# Machine-learning estimates

## orthorhombic ZrO(SeO3) [Pnma]
ML-DFT-r2SCAN results
low-frequency dielectric constant: 13

## InGa4N5 [P31m]
ML-DFT-r2SCAN results
low-frequency dielectric constant: 11

## trigonal LiBO2 [P3121]
ML-DFT-r2SCAN results
low-frequency dielectric constant: 7

## SrV2SiO8 [P-3]
ML-DFT-r2SCAN results
low-frequency dielectric constant: 12

## LiCuF3 [P4/mbm]
ML-r2SCAN and HSE06 results
low-frequency dielectric constant: 8

## tetragonal CsCO [I4/mmm]
ML-DFT-r2SCAN results
low-frequency dielectric constant: 7

## rhombohedral Mg3TiNb6O20 [R3]
ML-r2SCAN and r2SCAN+rVV10 results
low-frequency dielectric constant: 32

## MgHg3Te4 [P-43m]
ML-r2SCAN and r2SCAN+rVV10 results
low-frequency dielectric constant: 18